1. Ti2Co2BiAs (Pm, No. 6), Co monovacancy: ML-r²SCAN with HSE06 band edges (remark: further charges may be stable) (0/-) CTL above the VBM 1.02 eV
2. Ba3BN3 (P2_12_12_1, No. 19), N self-interstitial: ML-r²SCAN with HSE06 band edges (remark: further charges may be stable) (0/-) CTL above the VBM 1.22 eV
3. BaAg2SiTe4 (I222, No. 23), Ag antisite on the Ba site: ML-HSE06 (remark: further charges may be stable) (0/-) CTL above the VBM 0.00 eV
4. Bi2Ge2S5 (P-3m1, No. 164), Bi antisite on the Ge site: ML-HSE06 (remark: further charges may be stable) (0/-) CTL above the VBM 0.98 eV
5. Zn2VN3 (Cmc2_1, No. 36), Si replacing vanadium: ML-r²SCAN with HSE06 band edges (remark: further charges may be stable) (0/-) CTL above the VBM 0.33 eV
6. Ag2HgIn2S5 (Cm, No. 8), N replacing S: ML-HSE06 (remark: further charges may be stable) (0/-) CTL above the VBM 0.16 eV
7. Ba2ScTaO6 (Fm-3m, No. 225), Pd replacing Ta: ML-HSE06 (remark: further charges may be stable) (0/-) CTL above the VBM 0.90 eV
8. MgZn2Te3 (Cc, No. 9), Mn replacing Zn: ML-r²SCAN+rVV10 with HSE06 band edges (remark: further charges may be stable) (0/-) CTL above the VBM 2.41 eV
9. zinc telluride (P6_3mc, No. 186), Mg replacing Zn: ML-DD-RSH-CAM (remark: further charges may be stable) (0/-) CTL above the VBM 2.54 eV
10. germanium disulphide (P4_2/nmc, No. 137), N replacing S: ML-r²SCAN+rVV10 with HSE06 band edges (remark: further charges may be stable) (0/-) CTL above the VBM 1.14 eV
11. Be2GeSiP4 (I-4, No. 82), Al replacing P: ML-DD-RSH-CAM (remark: further charges may be stable) (0/-) CTL above the VBM 1.07 eV
12. AgCu3O2 (R-3m, No. 166), H in an interstitial position: ML-HSE06 (remark: further charges may be stable) (0/-) CTL above the VBM 1.76 eV
13. calcium monosulfide (Fm-3m, No. 225), Y replacing S: ML-r²SCAN with HSE06 band edges (remark: further charges may be stable) (0/-) CTL above the VBM 3.07 eV
14. Cs2GdIn13Se24 (P1, No. 1), In monovacancy: ML-r²SCAN with HSE06 band edges (remark: further charges may be stable) (0/-) CTL above the VBM 0.76 eV
15. germanium(II) selenide (Pnma, No. 62), Al replacing Ge: ML-r²SCAN+rVV10 with HSE06 band edges (remark: further charges may be stable) (0/-) CTL above the VBM 0.83 eV
16. Ba4Nb2O9 (P-3c1, No. 165), Nb antisite on the Ba site: ML-HSE06 (remark: further charges may be stable) (0/-) CTL above the VBM 4.20 eV
17. NbPrO4 (Pna2_1, No. 33), Nb self-interstitial: ML-DD-RSH-CAM (remark: further charges may be stable; 4f levels left out) (0/-) CTL above the VBM 5.02 eV
18. Zn2Ga4SnS10 (P-3m1, No. 164), N replacing S: ML-r²SCAN with HSE06 band edges (remark: further charges may be stable) (0/-) CTL above the VBM 0.53 eV
19. LiBeP (P4/nmm, No. 129), C replacing P: ML-r²SCAN with HSE06 band edges (remark: further charges may be stable) (0/-) CTL above the VBM 0.02 eV
20. gallium orthoniobate (C2/m, No. 12), O monovacancy: ML-HSE06 (remark: further charges may be stable) (0/-) CTL above the VBM 4.20 eV
21. antimony(III) selenide (C2/m, No. 12), N replacing Se: ML-HSE06 (remark: further charges may be stable) (0/-) CTL above the VBM 0.00 eV
22. calcium metaantimonate (P-31m, No. 162), Bi replacing Sb: ML-HSE06 (remark: further charges may be stable) (0/-) CTL above the VBM 3.10 eV
23. YCuO2 (R-3m, No. 166), Mg replacing Cu: ML-HSE06 (remark: further charges may be stable) (0/-) CTL above the VBM 2.86 eV
24. Cu2InGaTe2Se2 (C2, No. 5), O replacing Te: ML-DD-RSH-CAM (remark: further charges may be stable) (0/-) CTL above the VBM 1.27 eV
25. Mg2ZnSe2S (Cmc21), Al on Mg's site: ML-HSE06 (remark: further charges may be stable) (0/-) CTL above the VBM 3.55 eV
26. lead monotelluride (Fm-3m, No. 225), Sb replacing Te: ML-r²SCAN+rVV10 with HSE06 band edges (remark: further charges may be stable) (0/-) CTL above the VBM 0.00 eV
27. Ag2ScAsSe4 (Imma), Se vacancy: ML-HSE06 (remark: further charges may be stable) (0/-) CTL above the VBM 0.32 eV
28. La5Ge3N9 (Aea2), La vacancy: ML-HSE06 (remark: further charges may be stable) (0/-) CTL above the VBM 0.89 eV
29. ZnThS3 (R-3c), interstitial S: ML-DD-RSH-CAM (remark: further charges may be stable) (0/-) CTL above the VBM 2.14 eV
30. Ba2Be2ZrO6 (C2/m, No. 12), Co replacing Zr: ML-DD-RSH-CAM (remark: further charges may be stable) (0/-) CTL above the VBM 2.16 eV
31. AcBiSb2Te2Se2O2 (P-1, No. 2), Au replacing Te: ML-HSE06 (remark: further charges may be stable) (0/-) CTL above the VBM 0.08 eV
32. Sr3CaSi2 (P-1), In on Ca's site: ML-HSE06 (remark: further charges may be stable) (0/-) CTL above the VBM 0.61 eV